Values estimated by a neural network for known or invented materials (not calculations).

TaVAl$_2$B$_4$ (Amm2, orthorhombic) / ML-DFT-r2SCAN / predicted band gap: 0.0 eV